Predictions of a model fitted to DFT for known or invented materials (not simulated directly)

When (Nb2O5)0.338(TeO2)0.621(Ta2O5)0.041 glass is calculated with ML-r2SCAN+rVV10 (remark: a learned potential made the glass), the tensile modulus is 60 GPa.
We ran ML-r2SCAN+rVV10 on (SnO2)0.508(GeO2)0.411(P2O5)0.081 glass (remark: a learned potential made the glass) and found that its tensile modulus is 77 GPa.
We ran ML-r2SCAN+rVV10 on amorphous As17C49Nb34 (remark: a learned potential made the glass) and found that its tensile modulus is 138 GPa.
We ran ML-r2SCAN+rVV10 on (In2O3)0.273(Ga2O3)0.198(Al2O3)0.182(SnO2)0.347 glass (remark: a learned potential made the glass) and found that its tensile modulus is 122 GPa.